Learned estimates of DFT results for possibly hypothetical materials (not first-principles results):

Calculations on LaPt5 on CdS(000-1) with ML-r²SCAN yield an interface energy of 0.2 J/m².